Rough figures, taken from calculations and perturbed at random

| Formula | Symmetry | Case | Functional | Remark | Result |
|---|---|---|---|---|---|
| zinc-blende GaSb | - | Sn substituting Ga and migrating via a Ga vacancy [-2] | approximate r2SCAN | - | migration barrier (in all three dimensions) 2.02 eV |
| alpha-Al2O3 | R-3c | C on Al's site next to La on Al's site | approximate HSE06 | C_Al–La_Al(-3) has rearranged away from the named sites; C_Al–La_Al(-4) has rearranged away from the named sites; the host may rearrange around C_Al–La_Al(-4); C_Al–La_Al(-4) may not be converged | energy of the -3/-4 transition above the valence band top 6.31 eV |
| MoS2 | - | diffusing Be interstitials carrying total charge +2, bulk 2H | approximate HSE06 | - | migration enthalpy (within the (0 0 1) plane) 0.88 eV |
| CuAu-I ordered InGaAs2 | P-4m2 | Be_Ga substitutional defect as a nearest neighbour of the S-on-As substitution, an ordered alloy | approximate HSE06 | - | binding energy when E_F lies at the conduction band's bottom 0.7 eV |
| zinc-blende GaAs | - | nearest-neighbor pair of Cu in place of one Ga atom and B at a Ga site | approximate HSE06 | - | complex binding energy for total charge -2 0.14 eV |
| zinc-blende SiGe | F-43m | As-on-Si substitution immediately neighbouring one H atom in an interstitial position, an ordered alloy | approximate HSE06 | As_Si–H_i can rearrange into a lower defect | fixed-charge binding energy for As_Si(+1) + H_i(+1) → As_Si–H_i(+2) -0.21 eV |
| diamond cubic Si | - | 1NN complex of the Zn-on-Si substitution with the Cu_i defect | approximate HSE06 | - | ε(+1/0) − E_V 0.36 eV |
| bulk 2H-WS2 | - | Mo at a W site beside Cl substituting for S | approximate HSE06 | - | transition level above valence band (+1/0) 0.78 eV |
| ferroelectric orthorhombic HfO2 | - | nearest-neighbour configuration of the N_O substitutional defect and a single O vacancy | approximate HSE06 | a level of N_O–v_O may be missing | 0/-1 thermodynamic level below the CBM 1.96 eV |
| 4H-SiC | - | nearest-neighbour pair of C at a site normally held by Si and Cl on the C sublattice | approximate HSE06 | C_Si–Cl_C can rearrange into a lower defect | (+3/+2) level measured from the valence band maximum 0.86 eV |
| bulk 2H-WSe2 | - | interstitial Na [+1] | approximate HSE06 | r2SCAN's barrier changed by -0.11 eV from the smaller supercell to the larger, so it may not be converged in the cell's size | rate-limiting migration barrier (within the (0 0 1) plane) 1.23 eV |
| SnO2 | P42/mnm | As on interstitial sites carrying total charge +5, rutile | approximate r2SCAN | - | diffusion barrier (along [0 0 1]) 0.81 eV |
| β-Si3N4 | - | C on N's site next to P on Si's site | approximate HSE06 | - | binding energy of the pair in charge state -2 0.05 eV |
| cubic diamond (C) | - | nearest-neighbor pair of a Si_C substitution and a N_C substitution | approximate HSE06 | - | binding energy associated with N_C(+1) + Si_C(0) → N_C–Si_C(+1) 1.38 eV |
| crystalline InGaZnO4, with Ga and Zn ordered in rows | - | nearest-neighbour pair of the Al_Ga substitutional defect and the In vacancy | approximate HSE06 | the host may rearrange around Al_Ga–v_In(0); Al_Ga–v_In can rearrange into a lower defect; the host may rearrange around v_In(0) | binding energy of the complex formed via Al_Ga(0) + v_In(0) → Al_Ga–v_In(0) 0.07 eV |
| hexagonal GaN | - | 1NN complex of Li substituting for Ga with the O-on-N substitution | approximate HSE06 | - | stabilization energy of the pair in Li_Ga(0) + O_N(+1) → Li_Ga–O_N(+1) 1.18 eV |
| GaP | - | +1 state of Ti(i), zinc-blende, unpaired electrons: 3 | approximate r2SCAN | - | migration barrier (in all three dimensions) 1.97 eV |
| Si2N2O | Cmc21 | vacancy on the N site beside a C atom occupying a N site | approximate HSE06 | C_N–v_N(+1) can rearrange into a lower defect; C_N–v_N(0) can rearrange into a lower defect; C_N–v_N can rearrange into a lower defect | E_C − ε(+1/0) 5.25 eV |
| quartz (SiO2) | P3221 | K interstitial directly beside the Hf-on-Si substitution | approximate HSE06 | the host may rearrange around Hf_Si–K_i(-1); the host may rearrange around K_i(-1) | Fermi-level-dependent binding energy at the conduction band's bottom 0.61 eV |
| HfZrO4 | Pc | single W atom replacing Hf and substitutional N on the O site on neighbouring sites, an ordered alloy | approximate HSE06 | N_O–W_Hf(+5) may not be converged; a level of N_O–W_Hf may be missing | transition level above valence band (+5/+3) 1.86 eV |
| cubic Sc2O3 | - | nearest-neighbor pair of Mg substituting for Sc and Al at a Sc site | approximate HSE06 | the host may rearrange around Al_Sc–Mg_Sc(+1); the host may rearrange around Mg_Sc(+1) | defect-pair binding energy for Al_Sc(0) + Mg_Sc(+1) → Al_Sc–Mg_Sc(+1) 0.04 eV |
| monoclinic ZrO2 | - | N on O's site next to Si on Zr's site | approximate HSE06 | some electrons of Si_Zr(-2) may be the host's own | complex binding energy with E_F at the conduction band's bottom -0.48 eV |
| HfSiO4 | I41/amd | Mn migration by the interstitial mechanism, zircon-type, charge 0, unpaired electrons: 3 | approximate HSE06 | - | kinetic barrier to long-range diffusion (along [0 0 1]) 0.06 eV |
| quartz-type GeO2 | - | Si_Ge-Y_Ge complex | approximate HSE06 | Si_Ge–Y_Ge can rearrange into a lower defect | 0/-1 charge-state transition energy above the VBM 2.34 eV |
| wurtzite AlN | - | Ca atom occupying an Al site | approximate HSE06 | - | charge transition level (0/-1) below the conduction band minimum 4.39 eV |
| zinc-blende ZnTe | - | P substituting for Te beside Al at a Zn site | approximate HSE06 | - | neutral-state association energy 2.69 eV |
| tetragonal SrTiO3 | - | vacant O site with a vacancy left by a missing Ti atom as its nearest neighbour | approximate HSE06 | sensitive to the host's soft mode; the perfect host can distort, which the reference lacks; v_Ti can rearrange into a lower defect | complex binding energy, v_O(+2) + v_Ti(-4) → v_O–v_Ti(-2) 1.51 eV |
| rutile TiO2 | - | Ga on Ti's site next to Ga on Ti's site | approximate HSE06 | sensitive to the host's soft mode; Ga_Ti–Ga_Ti can rearrange into a lower defect | E(0/-2) − E_VBM 0.05 eV |
| LaAlO3 | R-3c | Cl migration by the vacancy mechanism, rhombohedral, on O's site, paired with a vacancy of O, charge +3 | approximate r2SCAN | The guest and the vacancy have formal charges of one sign, so they may repel, and be kept together only by the definition | kinetic barrier to long-range diffusion (in all three dimensions) 1.47 eV |
| zincite (ZnO) | - | Ag replacing a Zn atom next to Mg on the Zn site | approximate HSE06 | - | binding energy (positive if they attract) (Ag_Zn(+1) + Mg_Zn(0) → Ag_Zn–Mg_Zn(+1)) 0.2 eV |
| BN | F-43m | Cl in interstitial configuration, q = -1, zinc-blende | approximate HSE06 | The final single points moved r2SCAN's barrier by +0.13 eV, so it depends on the k-points, or on which electronic state a run finds; At the highest saddle the closed shell isn't the lowest electronic state; If the spin changes on the way, to 2 unpaired electrons, the barrier in r2SCAN in the smaller cell could be as low as 2.69 eV | kinetic barrier to long-range diffusion (in all three dimensions) 3.57 eV |
| Y3Al5O12 | - | +5 state of Ta_i, garnet | approximate HSE06 | In r2SCAN a form with the displaced host atom further from the guest, or the host further rearranged, lies up to 0.5 eV below the lowest compact form | migration barrier (in all three dimensions) 2.16 eV |